Surrogate-model predictions for materials that may not exist.

ML-r2SCAN with hybrid band edges run on amorphous Lu0.9In0.1O1.5 on Ge (remark: a learned potential made the glass; this method failed a lab check) finished: electron barrier = 2.13 eV
ML-r2SCAN with hybrid band edges run on GaN–amorphous Zr0.6Y0.4O1.8 interface (remark: a learned potential made the glass; this method failed a lab check) finished: electron barrier = 1.43 eV
ML-r2SCAN with hybrid band edges run on InGaAs2–amorphous Pr0.8Ga0.2O1.5 interface (remark: a learned potential made the glass; this method failed a lab check; 4f levels left out) finished: electron barrier = 2.50 eV
ML-r2SCAN with hybrid band edges run on GaN–amorphous La0.8Ba0.2O1.4 interface (remark: a learned potential made the glass; this method failed a lab check) finished: electron barrier = 1.52 eV
ML-r2SCAN with hybrid band edges run on amorphous Ti0.9Zr0.1O2 on Ge (remark: a learned potential made the glass; this method failed a lab check) finished: electron barrier = 1.13 eV
ML-r2SCAN with hybrid band edges run on SiGe3–amorphous Cr0.8Ta0.2O1.7 interface (remark: a learned potential made the glass; this method failed a lab check) finished: electron barrier = 1.27 eV
ML-r2SCAN with hybrid band edges run on InAlAs2–amorphous Sc0.8In0.2O1.5 interface (remark: a learned potential made the glass; this method failed a lab check) finished: electron barrier = 1.08 eV
ML-r2SCAN with hybrid band edges run on Si–amorphous SixGe1−xO2 (x = 0.6) interface (remark: a learned potential made the glass; this method failed a lab check) finished: electron barrier = 2.04 eV
ML-r2SCAN with hybrid band edges run on GaN–amorphous Y0.6Lu0.4O1.5 interface (remark: a learned potential made the glass; this method failed a lab check) finished: electron barrier = 1.32 eV
ML-r2SCAN with hybrid band edges run on Ge–amorphous Si0.8Zn0.2O1.8 interface (remark: a learned potential made the glass; this method failed a lab check) finished: electron barrier = 3.45 eV
ML-r2SCAN with hybrid band edges run on SiGe3–amorphous BaS interface (remark: a learned potential made the glass; this method failed a lab check) finished: electron barrier = 1.38 eV
ML-r2SCAN with hybrid band edges run on GaN–amorphous La0.8Ta0.2O1.7 interface (remark: a learned potential made the glass; this method failed a lab check) finished: electron barrier = 1.86 eV